Neural-network predictions for real and hypothetical materials

With an ML model of a learned potential, we obtain for Mg17Y14.5Si9.9O58.6 glass a mass density (ρ) of 3.84 g/cc.

Calculations on Au and Ba on each other's sites in BaAu (space group Pnma) (charge: 0) with ML-DFT (r2SCAN) yield an antisite pair formation energy (nearby sites) of 3.52 eV.